{"formula": "Sr2ZnWO6", "sg": "Fm-3m", "case": "(211) surface, from the bulk band edges", "xc": "ML-DFT (r2SCAN)", "ionization potential [eV]": 6.24}
{"formula": "SrHf0.5Ti0.5O3/BaTiO3 interface, pseudomorphic on PbHf0.75Sn0.25O3(001)", "xc": "an ML model of a dielectric-dependent hybrid + SOC", "remark": "this method failed a lab check", "hole barrier from the first layer into the second [eV]": -0.48}
{"formula": "Np2NiIr3", "sg": "R-3m", "xc": "ML-DFT (r2SCAN)", "formation energy [eV/atom]": -0.66}
{"formula": "monolayer WSe2 on Cu(111)", "xc": "ML-r2SCAN+rVV10 with HSE06 band edges", "remark": "this method failed a lab check", "electron barrier [eV]": 0.65}
{"formula": "Sr7Ge3O2", "sg": "Cmmm", "case": "(111) face", "xc": "ML-DFT (r2SCAN)", "work function [eV]": 2.56}
{"formula": "Th4Ru7Bi6", "sg": "Im-3m", "case": "(211) face", "xc": "ML-r2SCAN+rVV10", "work function [eV]": 3.72}
{"formula": "tetragonal CoPt (100)/rhombohedral CuAlO2 (11-20) interface", "xc": "ML-r2SCAN+rVV10 with HSE06 band edges", "remark": "this method failed a lab check", "electron barrier [eV]": 1.85}
{"formula": "Ca2ZrTe4", "sg": "Pbca", "xc": "ML-DFT (r2SCAN)", "bulk modulus [GPa]": 37.3}
{"formula": "CuAu(101) on ZrO2(110) (polar orthorhombic hafnia structure)", "xc": "ML-r2SCAN+rVV10 with HSE06 band edges", "electron barrier [eV]": 2.48}
{"formula": "Y dissolved in Cu at 400 K", "xc": "ML-DFT (r2SCAN)", "free energy of segregation to grain boundaries [eV]": -1.47}
{"formula": "C8H18N4O3", "sg": "C2/c", "case": "neutral N monovacancy (V_N), N-rich regime", "xc": "ML-DFT (r2SCAN)", "formation energy [eV]": 2.32}
{"formula": "Cs2Ge3", "sg": "I4/mmm", "xc": "ML-DFT (r2SCAN)", "hole mass [m_e]": 0.88}
{"formula": "Ba3Co2O7", "sg": "Cmc2_1", "xc": "ML-DFT (r2SCAN)", "bulk modulus [GPa]": 96}
{"formula": "Ni3Te10Pd2Pt3Rh2", "sg": "P222", "case": "(001) surface", "xc": "ML-r2SCAN+rVV10", "surface energy [J/m2]": 0.54}
{"formula": "As2Se2S", "sg": "Pnma", "case": "(100) surface", "xc": "ML-r2SCAN+D4", "ionization potential [eV]": 5.33}
{"formula": "SnLiF6", "sg": "R-3m", "xc": "ML-DFT (r2SCAN)", "plasma frequency [eV]": 1.23}